Cu(111) on YF3(001) (β-YF3 structure)
functional: ML-r2SCAN+rVV10
remark: this method failed a lab check
W_sep: 0.59 J/m²

MoB(112) (α-MoB type) with a Ni(111) overlayer
functional: ML-r2SCAN+rVV10
remark: this method failed a lab check
W_sep: 4.51 J/m²

TaB(101) (CrB type) with an Au(111) overlayer
functional: ML-r2SCAN+rVV10
remark: this method failed a lab check
W_sep: 2.96 J/m²

NbB(010) (CrB type) with an Y(0001) overlayer
functional: ML-r2SCAN+rVV10
remark: this method failed a lab check
W_sep: 3.28 J/m²

CaF2(111) (fluorite type) with a Ga(010) overlayer
functional: ML-r2SCAN+rVV10
remark: this method failed a lab check
W_sep: 0.26 J/m²

Mo2C(101) (ζ-Fe2N type) with a Bi(0001) overlayer
functional: ML-r2SCAN+rVV10
remark: this method failed a lab check
W_sep: 1.73 J/m²

Mo(110) on BaO-ended BaZrO3(001) (cubic perovskite structure)
functional: ML-r2SCAN+rVV10
remark: this method failed a lab check
W_sep: 0.93 J/m²

Sc2Si2O7(110) (thortveitite type) with a Pb(001) overlayer
functional: ML-r2SCAN+rVV10
remark: this method failed a lab check
W_sep: 0.33 J/m²

Ga-ended Ti2GaC(0001) (211 MAX type) with an Al(111) overlayer
functional: ML-r2SCAN+rVV10
remark: this method failed a lab check
W_sep: 2.16 J/m²

LiTaO3(11−20) (lithium niobate type) with a Li(110) overlayer
functional: ML-r2SCAN+rVV10
remark: this method failed a lab check
W_sep: 1.52 J/m²

Al2O3(100) (β-gallia structure) with a Sb(0001) overlayer
functional: ML-r2SCAN+rVV10
remark: this method failed a lab check
W_sep: 0.26 J/m²

Ti(0001) on V2O5(001) (shcherbinaite structure)
functional: ML-r2SCAN+rVV10
remark: this method failed a lab check
W_sep: 4.87 J/m²